crystal; symmetry; case; method; remark; result
bcc niobium; -; dilute Cu impurity; ML-r²SCAN; -; heat of solution from its element 0.46 eV
SnK3Cs2P3; P21/c; temperature: 300; ML-r2SCAN+rVV10; -; mean lattice thermal conductivity with one isotope of each element at 300 K by the Boltzmann equation in r2SCAN 0.47 W/(m K)
SnHgAg2TeS3; Pc; -; ML-r²SCAN; -; electronic permittivity by r2SCAN 9.0
AlInP2; P-4m2; Mg_In, at the allowed chemical potentials that minimize its formation energy; ML-r2SCAN with HSE06 band edges; further charges may be stable; formation energy with Fermi level in mid gap 0.27 eV